Machine-learning estimates, not calculations

[surrogate r2SCAN+rVV10] orthorhombic YGe(111) with a cubic PrMg(110) overlayer: work of separation = 1.7 J/m2
[surrogate r2SCAN+rVV10] Cu(001) on CeO2(111) (fluorite structure) (remark: this method failed a lab check: a work of adhesion's change between two substrates): work of separation = 1.5 J/m2
[surrogate r2SCAN+rVV10] cubic Fe(110) with an orthorhombic Fe3Al2Si4(021) overlayer: work of separation = 4.3 J/m2
[surrogate r2SCAN+rVV10] hexagonal Hf(10-11) with a cubic LaMg(100) overlayer: work of separation = 2.2 J/m2
[surrogate r2SCAN+rVV10] I41/amd Mo2N(100) on Immm Ti3B4(001): work of separation = 3.4 J/m2
[surrogate r2SCAN+rVV10] cubic NbRuSb(100) with a SiC(100) [F-43m] overlayer: work of separation = 4.3 J/m2
[surrogate r2SCAN+rVV10] hexagonal MoTe2(0001) with a cubic CoO(100) overlayer: work of separation = 0.6 J/m2
[surrogate r2SCAN+rVV10] cubic VIr3(100) with a hexagonal Os(0001) overlayer: work of separation = 6.3 J/m2
[surrogate r2SCAN+rVV10] rhombohedral Ga2O3(01-12) with a cubic PrPt2(111) overlayer (remark: this method failed a lab check: work of separation): work of separation = 2.6 J/m2
[surrogate r2SCAN+rVV10] monoclinic CuNbO3(110) with a tetragonal NbTe4(100) overlayer (remark: this method failed a lab check: work of separation): work of separation = 0.5 J/m2
[surrogate r2SCAN+rVV10] orthorhombic P(010) with a cubic MgO(100) overlayer: work of separation = 0.4 J/m2
[surrogate r2SCAN+rVV10] R-3m Ti8C5(01-12) on Pm-3m BaSnO3(100) (remark: this method failed a lab check: work of separation): work of separation = 3.4 J/m2
[surrogate r2SCAN+rVV10] cubic Cs(100) with a cubic BaMoO3(100) overlayer: work of separation = 0.5 J/m2
[surrogate r2SCAN+rVV10] cubic YMg(110) with a monoclinic MoO2(10-1) overlayer: work of separation = 3 J/m2
[surrogate r2SCAN+rVV10] P4/mmm CoPt(100) on P-3m1 PtSe2(0001): work of separation = 1.8 J/m2
[surrogate r2SCAN+rVV10] Pm-3m ScRh3(110) on Fm-3m ZrO2(111) (remark: this method failed a lab check: work of separation): work of separation = 1.7 J/m2
[surrogate r2SCAN+rVV10] hexagonal Na3As(0001) with a cubic Ni3Ge(111) overlayer (remark: this method failed a lab check: work of separation): work of separation = 0.9 J/m2
[surrogate r2SCAN+rVV10] Sr(111) on top of PdSi(011) (remark: this method has passed no lab check, and failed one on pairs that react): work of separation = 2.3 J/m2
[surrogate r2SCAN+rVV10] monoclinic LiTa3O8(110) with a cubic VH2(110) overlayer (remark: this method failed a lab check: work of separation): work of separation = 1 J/m2
[surrogate r2SCAN+rVV10] orthorhombic YSi(001) with an orthorhombic Zr2Se(010) overlayer: work of separation = 2 J/m2
[surrogate r2SCAN+rVV10] I4/mcm Mo5Si3(100) on Fm-3m Co(100): work of separation = 4.8 J/m2
[surrogate r2SCAN+rVV10] tetragonal TaRu(110) with a hexagonal Zr3Al3C5(0001) overlayer: work of separation = 3.5 J/m2
[surrogate r2SCAN+rVV10] tetragonal Pa(110) with a rhombohedral Ti8C5(0001) overlayer: work of separation = 4.3 J/m2
[surrogate r2SCAN+rVV10] orthorhombic FeP2(001) with a rhombohedral Ti2O3(01-12) overlayer (remark: this method failed a lab check: work of separation): work of separation = 2.5 J/m2
[surrogate r2SCAN+rVV10] orthorhombic CrB4(100) with a cubic Nb3Au(110) overlayer: work of separation = 6 J/m2
[surrogate r2SCAN+rVV10] hexagonal MgMoN2(10-10) with a trigonal Ti2O(0001) overlayer (remark: this method failed a lab check: work of separation): work of separation = 2.8 J/m2
[surrogate r2SCAN+rVV10] cubic AlSb(111)B with an orthorhombic Ga(100) overlayer (remark: this method failed a lab check: work of separation): work of separation = 1.1 J/m2
[surrogate r2SCAN+rVV10] Fm-3m TmN(100) on F-43m BeSe(100): work of separation = 1.3 J/m2
[surrogate r2SCAN+rVV10] I4/mmm Sr4P2O(001) on Pn-3m SiC2N4(100): work of separation = 0.8 J/m2
[surrogate r2SCAN+rVV10] R-3m B(01-12) on P-31m CdAs2O6(10-10): work of separation = 5.1 J/m2
[surrogate r2SCAN+rVV10] tetragonal V3S(110) with an orthorhombic PdSi(011) overlayer: work of separation = 2.7 J/m2